Surrogate-model predictions

ML-predicted r²SCAN+rVV10 run on I41/amd MoB(001) on P-3m1 MgAl2C2(10-11) (remark: this method failed a lab check: work of separation) finished: work per unit area to separate the interface into two free surfaces = 1.54 J m-2